Approximate values: calculated results with some random noise added.

Within the approximate HSE approximation, the (-/0) thermodynamic transition level below the conduction band edge for a nearest-neighbor C_{i}–Al_{Si} pair in 4H-SiC takes the value 1.11 eV.
Density functional theory with approximate r²SCAN puts the unrelaxed W_sep for largely disordered AlSr on amorphous Al2O3 with 7 O/nm² between them (remark: a learned potential made the glass) at about 2.9 J m⁻².
This section concerns In2AsP(001) with a PdSi overlayer (remark: this method failed a lab check: a barrier's change between two contacts on one III–V crystal; this method failed a lab check: a barrier's change between two nitrides or other such compounds on Si or Ge), whose p-type Schottky barrier in approximate r2SCAN with HSE06 band edges is about 0.71 eV.
Here the E_seg at the most stable site for K solute in Mo at 400 K is given by approximate r²SCAN as about -2.65 eV.
The value we adopt for the approximate r²SCAN band line-up shift (Si0.5Ge0.5 minus Si) of lead occupying Ge or Si lattice sites at the interface of Si0.5Ge0.5 on (001)-oriented silicon (areal density 0.84 × 10¹⁴ cm⁻²) (remark: the alloy is an ordered stand-in) is about 0.0 eV.
Entry for a nearest-neighbor V_{O}–Ta_{Zr} pair in monoclinic ZrO2 (P21/c): approximate r²SCAN lowest energy found at a separation of 3.75 Å relative to the nearest-neighbor pair (charge state +3) = about -0.01 eV.
Turning to boron substituted for germanium or silicon at the interface of Ge grown on Si(001) (areal density 1.69 × 10¹⁴ cm⁻²), the approximate HSE segregation energy from bulk Ge amounts to 0.0 eV.
According to approximate r2SCAN+rVV10 with HSE06 band edges, the conduction band offset (Mo0.5W0.5Se2 relative to BiITe) for Mo0.5W0.5Se2 on BiITe equals 0.7 eV.
[approximate r²SCAN] The ΔEm for migration in the (0 0 1) plane for migration of the germanium interstitial in corundum Al2O3 (charge state 0) is 2.2 eV.
With exchange and correlation described by approximate r2SCAN+rVV10, the work per unit area to separate the interface into two free surfaces for the Si2CN4(100)/ferroelectric orthorhombic HfO2(110) interface is 2.09 J m⁻².
The conduction band offset (Bi2Se3 relative to BaGeF6) obtained with approximate r2SCAN+rVV10 with HSE06 band edges for a Bi2Se3(0001)/BaGeF6(11-20) stack is about -3.7 eV.
Estimated conduction band offset (Hg0.0625Mg0.9375S0.6875Te0.3125 relative to Hg0.4375Zn0.5625S0.625Se0.0625Te0.3125) for Hg0.4375Zn0.5625S0.625Se0.0625Te0.3125/Hg0.0625Mg0.9375S0.6875Te0.3125 on InP(001) (approximate HSE06 + SOC): 0.79 eV.
The approximate r2SCAN+rVV10 with HSE06 band edges prediction for the p-type Schottky barrier of a Zr2Si(101)/Te2SO7(010) stack (remark: this method failed a lab check: a barrier's change between two metals on one substrate) is about 3.46 eV.
Applied to vanadium migration by the vacancy mechanism in Mo (Im-3m, bcc, on Mo's site, paired with a vacancy of Mo), approximate r²SCAN gives the formation energy ΔEf per vacancy as about 2.80 eV.
For a nearest-neighbor Al_{Mg}–Al_{Mg} pair in MgO (Fm-3m), the complex binding energy for Al_{Mg} (q = +1) + Al_{Mg} (q = +1) → (Al_{Mg}–Al_{Mg}) (q = +2) (energy cost of separating the pair) at the approximate r²SCAN level of theory is about -0.56 eV.
Here the ΔEm ([0 0 1] direction) for migration of the cobalt interstitial in corundum Al2O3 (charge state +3) (remark: At the highest saddle the closed shell isn't the lowest electronic state; If the spin changes on the way, to 4 unpaired electrons, the barrier in r2SCAN in the smaller cell could be as low as 4.15 eV; If the spin changes on the way, to 2 unpaired electrons, the barrier in r2SCAN could be as low as 3.87 eV; If the spin changes on the way, to 2 unpaired electrons, the barrier in HSE06 could be as low as 3.60 eV) is given by approximate r²SCAN as 4.43 eV.
The entry for a nearest-neighbor Sn_{Ga}–F_{O} pair in monoclinic Ga2O3 records the approximate HSE complex binding energy for neutral defects (energy cost of separating the pair) as about 0.6 eV.
